Surrogate-model predictions

surrogate HSE06 predicts that substitutional chlorine on the arsenic site complexed with oxygen at an interstitial site (Cl_As–Oᵢ) in cubic boron arsenide has a complex binding energy for (Cl_As–Oᵢ)²⁺ formed from Cl_As²⁺ + Oᵢ⁰ (positive = bound) of 0.57 eV.